Surrogate-model predictions

Within ML-r2SCAN+rVV10, a cubic YZn (100)/tetragonal W2B (001) junction is found to have a work of separation of 3.86 J m⁻².
Im-3m V(110) on P213 FeSi(100) was studied in ML-r2SCAN+rVV10 (remark: this method failed a lab check: work of separation), where its work of separation equals 5.44 J m⁻².
Within ML-r2SCAN+rVV10, the RuO2 (100) (rutile structure)/Pt3Sn (111) interface (remark: this method has passed no lab check, and failed one on pairs that react) is found to have a work of separation of 1.46 J m⁻².
Within ML-r2SCAN+rVV10, a t-HfO2 (001)/orthorhombic BaZnF4 (010) junction is found to have a work of separation of 0.94 J m⁻².
Within ML-r2SCAN+rVV10, F-43m ScPtSb(100) on P42/mnm MgF2(110) is found to have a work of separation of 0.78 J m⁻².
a tetragonal TiGa3 (101)/trigonal ZrS2 (0001) junction was studied in ML-r2SCAN+rVV10 (remark: this method failed a lab check: work of separation), where its work of separation equals 0.81 J m⁻².
Within ML-r2SCAN+rVV10, a L12 Ni3Si (100)/orthorhombic CaAg (111) junction is found to have a work of separation of 2.84 J m⁻².
the Li3PO4 (010) (lithiophosphate structure)/Mo (110) interface was studied in ML-r2SCAN+rVV10 (remark: this method failed a lab check: a work of adhesion's change between two substrates), where its work of separation equals 0.73 J m⁻².
Within ML-r2SCAN+rVV10, a tetragonal Y2Ge2O7 (001)/cubic BaSe (100) junction is found to have a work of separation of 0.83 J m⁻².
Within ML-r2SCAN+rVV10, the YOF (0001) (rhombohedral oxyfluoride structure)/K (110) interface (remark: this method failed a lab check: a work of adhesion's change between two substrates) is found to have a work of separation of 0.42 J m⁻².
a tetragonal BaS3 (100)/cubic Ge (111) junction was studied in ML-r2SCAN+rVV10, where its work of separation equals 1.19 J m⁻².
Within ML-r2SCAN+rVV10, a hexagonal Pm (0001)/rhombohedral Al2O3 (0001) junction (remark: this method failed a lab check: work of separation) is found to have a work of separation of 1.93 J m⁻².